Estimates for ideal, clean interfaces

| formula | theory | remark | interfacial work of separation [J m-2] |
|---|---|---|---|
| Pmmn Cu3Ge(001) on Pm-3m SrZrO3(100) | ML-estimated r²SCAN+rVV10 | this method failed a lab check: work of separation | 1.33 |
| Ni$_3$Sn$_4$(100)/Al(100) junction | ML-estimated r²SCAN+rVV10 | - | 2.79 |
| F-43m InP(110) on Fm-3m LaP(100) | ML-estimated r²SCAN+rVV10 | - | 0.8 |
| I41md NbAs(001) on Pbam Ti9Se2(010) | ML-estimated r²SCAN+rVV10 | - | 3.66 |
| RhF$_3$(0001)/CaBr$_2$(110) junction | ML-estimated r²SCAN+rVV10 | - | 1.79 |
| Fe$_3$Al$_2$Si$_4$(010)/TiSi(001) junction | ML-estimated r²SCAN+rVV10 | - | 2.56 |
| Rb$_2$HgO$_2$(001)/CaMg$_2$Bi$_2$(0001) junction | ML-estimated r²SCAN+rVV10 | - | 0.55 |
| Fm-3m Ag(100) on Fm-3m NaBr(110) | ML-estimated r²SCAN+rVV10 | this method failed a lab check: work of separation | 0.48 |
| Cmcm VB(001) on C2/m Ni3Sn4(001) | ML-estimated r²SCAN+rVV10 | - | 3.2 |
| Ti$_3$InN(110)/Zn$_2$SnO$_4$(010) [spinel (110)] junction | ML-estimated r²SCAN+rVV10 | this method failed a lab check: work of separation | 5.23 |
| Ca(111)/Dy(10$\bar{1}$1) junction | ML-estimated r²SCAN+rVV10 | - | 1.35 |
| BaAl$_2$O$_4$(10$\bar{1}$0)/FeGa$_3$(111) junction | ML-estimated r²SCAN+rVV10 | - | 1.28 |